Surrogate-model predictions

According to ML-r2SCAN+rVV10, R-3m LiCoO2(0001) on Fm-3m PbSe(111) has a work of separation of 0.8 J/m².